Formula	Symmetry	Method	Optical birefringence
HfSbO₄	I4₁md, no. 109	ML-PBEsol+U	0.150